Estimates, from a fitted model

Columns: ML-estimated volume per atom V₀ [Å³]; ML-estimated shear modulus μ [GPa]
CeTe4Cl5, 31.0, 10.4
Ba7Y3Nb3Si4O27, 15.02, 50
Eu4TiAs4, 26.8, 32.2
HoNiB5O10, 8.61, 104
CsLaMgTe3, 39.6, 9.8
BaCuBiSe3, 27.2, 20.9
NaAlSiH2O5, 10.48, 36.7
C8F2H7IRu, 12.81, 5.4
SmIr5 (P6/mmm), 17.28, 100
AsSeOF9, 14.84, 6.4
Ba9Sc38, 30.5, 19.6
BaV10Pd0.75O14.25, 10.75, 76
Hf3Ga3C5 (P6_3/mmc), 12.47, 117
Na2Li6RbAs3O12, 12.33, 29.0
LiY2Sn2Se2O5, 16.48, 40.0
Ba5Zn4BrF17, 15.62, 27.7